Surrogate-model predictions

Within ML-estimated r²SCAN+rVV10, CsCl(100) [Pm-3m] covered by GaAs(110) [F-43m] is found to have a work of separation of 0.52 J/m².
Within ML-estimated r²SCAN+rVV10, Pnma NiSi(111) on P4/nmm BaHCl(001) (remark: this method failed a lab check: work of separation) is found to have a work of separation of 0.66 J/m².
Im-3m K(110) on Fm-3m Li2Se(110) was studied in ML-estimated r²SCAN+rVV10 (remark: this method failed a lab check: work of separation), where its work of separation equals 0.38 J/m².
Within ML-estimated r²SCAN+rVV10, Si$_{2}$N$_{2}$O(010) [Cmc2$_{1}$] covered by Ta$_{2}$B(101) [I4/mcm] (remark: this method failed a lab check: work of separation) is found to have a work of separation of 3.05 J/m².
Zr$_{3}$Ge(100) [P4$_{2}$/n] covered by ScS(100) [Fm-3m] was studied in ML-estimated r²SCAN+rVV10, where its work of separation equals 1.68 J/m².
BP(111)B [F-43m] covered by CuInSe$_{2}$(101) [I-42d] was studied in ML-estimated r²SCAN+rVV10, where its work of separation equals 0.89 J/m².
Within ML-estimated r²SCAN+rVV10, PbClF(001) [P4/nmm] covered by Au(110) [Fm-3m] (remark: this method failed a lab check: work of separation) is found to have a work of separation of 0.51 J/m².
Im-3m Nb(110) on I41/a CaMoO4(001) was studied in ML-estimated r²SCAN+rVV10 (remark: this method failed a lab check: work of separation), where its work of separation equals 2.36 J/m².
Within ML-estimated r²SCAN+rVV10, CuZn(110) on MoN(10−11) (remark: this method has passed no lab check, and failed one on pairs that react) is found to have a work of separation of 2.91 J/m².
Within ML-estimated r²SCAN+rVV10, Ni$_{2}$In$_{3}$(0001) [P-3m1] covered by Li(111) [Im-3m] is found to have a work of separation of 2.09 J/m².
Within ML-estimated r²SCAN+rVV10, Pnma PtSi(011) on P63/mmc TaS2(0001) is found to have a work of separation of 1.4 J/m².
Within ML-estimated r²SCAN+rVV10, TiN(001) on Ni$_{2}$B(112) (remark: this method has passed no lab check, and failed one on pairs that react) is found to have a work of separation of 2.44 J/m².
Within ML-estimated r²SCAN+rVV10, Pnma Pt3Ge2(101) on Im-3m Fe(110) is found to have a work of separation of 3.22 J/m².
HgCdTe$_{2}$(100) [P-4m2] [zincblende (110)] covered by C(111) [Fd-3m] was studied in ML-estimated r²SCAN+rVV10, where its work of separation equals 1.39 J/m².
Within ML-estimated r²SCAN+rVV10, SrCeN$_{2}$(10-14) [R-3m] covered by Mg(10-10) [P6$_{3}$/mmc] (remark: this method failed a lab check: work of separation) is found to have a work of separation of 1.09 J/m².
Tc(0001) [P6$_{3}$/mmc] covered by TaN(11-20) [P-62m] was studied in ML-estimated r²SCAN+rVV10, where its work of separation equals 3.48 J/m².